Cu6Pd12LaO14Se6 (P4mm, tetragonal) by ML-r2SCAN+rVV10 => formation energy from the elements -0.8 eV atom⁻¹
AgCdZnAlSe4 (P2_1/c, monoclinic) by ML-r2SCAN+rVV10 => formation energy from the elements -0.7 eV atom⁻¹
La6Ir2Pt (P-31m) by ML-r2SCAN+rVV10 => formation energy from the elements -0.7 eV atom⁻¹
AlZn3Sr2 (P-6m2, hexagonal) by ML-PBEsol => formation energy from the elements -0.2 eV atom⁻¹
Bi3TcPN3 (C2/m, monoclinic) by ML-r2SCAN+rVV10 => formation energy from the elements 0.0 eV atom⁻¹
Ga10AgLa2 (Imma, orthorhombic) by ML-r2SCAN => formation energy from the elements -0.4 eV atom⁻¹
MnCoTi (I4/mmm, tetragonal) by ML-r2SCAN => formation energy from the elements -0.2 eV atom⁻¹
Hf2Zn11AgPd3 (Pca21) by ML-r2SCAN => formation energy from the elements -0.3 eV atom⁻¹